Surrogate-model predictions

YGa2(10-11) on top of Gd2BiO2(101) was studied in estimated r²SCAN+rVV10, where its work per unit area to separate the interface into two free surfaces equals 1.35 J m⁻².
V5Si3(110) on top of Si(110) was studied in estimated r²SCAN+rVV10 (remark: this method failed a lab check: work of separation), where its work per unit area to separate the interface into two free surfaces equals 3.62 J m⁻².
Within estimated r²SCAN+rVV10, Fm-3m Ca(110) on F-43m GaP(110) (remark: this method failed a lab check: work of separation) is found to have a work per unit area to separate the interface into two free surfaces of 2.22 J m⁻².
Within estimated r²SCAN+rVV10, YCo5(10-10) on top of Ta2B(101) is found to have a work per unit area to separate the interface into two free surfaces of 5.32 J m⁻².
Pbca HfO2(001) on Fm-3m LiCl(100) was studied in estimated r²SCAN+rVV10, where its work per unit area to separate the interface into two free surfaces equals 0.89 J m⁻².
Within estimated r²SCAN+rVV10, a film of Hf(0001) on Li2O(111) (remark: this method failed a lab check: a work of adhesion's change between two substrates) is found to have a reversible work per unit area to separate the interface into two free surfaces of 0.86 J m⁻².
VRh3(111) on top of GdGaO3(110) was studied in estimated r²SCAN+rVV10 (remark: this method failed a lab check: work of separation), where its work per unit area to separate the interface into two free surfaces equals 2.16 J m⁻².
Co2MnGa(111) on top of CuSe2(001) was studied in estimated r²SCAN+rVV10, where its work per unit area to separate the interface into two free surfaces equals 2.78 J m⁻².
TaGe2(10-11) on top of tetragonal MoO2(001) was studied in estimated r²SCAN+rVV10, where its work per unit area to separate the interface into two free surfaces equals 1.81 J m⁻².
Nb(110) on top of PtTe(0001) was studied in estimated r²SCAN+rVV10, where its work per unit area to separate the interface into two free surfaces equals 2.3 J m⁻².
Within estimated r²SCAN+rVV10, Ge(100) on top of Gd3BiO3(100) is found to have a work per unit area to separate the interface into two free surfaces of 1.48 J m⁻².
I4/mcm Cr5B3(101) on Cmc21 Bi2GeO5(100) was studied in estimated r²SCAN+rVV10 (remark: this method failed a lab check: work of separation), where its work per unit area to separate the interface into two free surfaces equals 3.45 J m⁻².
BaMoO3(110) on top of TiIr3(110) was studied in estimated r²SCAN+rVV10, where its work per unit area to separate the interface into two free surfaces equals 2.95 J m⁻².
Within estimated r²SCAN+rVV10, a film of Ti(0001) on VC(110) (remark: this method has passed no lab check, and failed one on pairs that react) is found to have a reversible work per unit area to separate the interface into two free surfaces of 5.91 J m⁻².
a film of Ir(111) on Ta3N5(011) was studied in estimated r²SCAN+rVV10 (remark: this method failed its lab check), where its reversible work per unit area to separate the interface into two free surfaces equals 1.92 J m⁻².
KTbS2(10-14) on top of BaH2(100) was studied in estimated r²SCAN+rVV10, where its work per unit area to separate the interface into two free surfaces equals 0.87 J m⁻².
HoAs(100) on top of Ta2Se(001) was studied in estimated r²SCAN+rVV10, where its work per unit area to separate the interface into two free surfaces equals 0.57 J m⁻².
RuB2(110) on top of Cu2SiSe3(010) was studied in estimated r²SCAN+rVV10 (remark: this method failed a lab check: work of separation), where its work per unit area to separate the interface into two free surfaces equals 1.78 J m⁻².
Within estimated r²SCAN+rVV10, Fm-3m Pt(111) on Pnnm InS(100) (remark: this method failed a lab check: work of separation) is found to have a work per unit area to separate the interface into two free surfaces of 1.38 J m⁻².
P4/mmm FePt(101) on I41/amd CaCrO4(100) was studied in estimated r²SCAN+rVV10 (remark: this method failed a lab check: work of separation), where its work per unit area to separate the interface into two free surfaces equals 0.88 J m⁻².
Within estimated r²SCAN+rVV10, Ti5Te4(110) on top of MgS(100) (remark: this method failed a lab check: work of separation) is found to have a work per unit area to separate the interface into two free surfaces of 0.48 J m⁻².
Within estimated r²SCAN+rVV10, P63/mmc WS2(0001) on Pbam Bi2Al4O9(010) is found to have a work per unit area to separate the interface into two free surfaces of 0.17 J m⁻².
BaAg5(10-10) on top of ScN(100) was studied in estimated r²SCAN+rVV10 (remark: this method failed a lab check: work of separation), where its work per unit area to separate the interface into two free surfaces equals 0.94 J m⁻².
Cu(111) on top of Zn(10-10) was studied in estimated r²SCAN+rVV10, where its work per unit area to separate the interface into two free surfaces equals 2.58 J m⁻².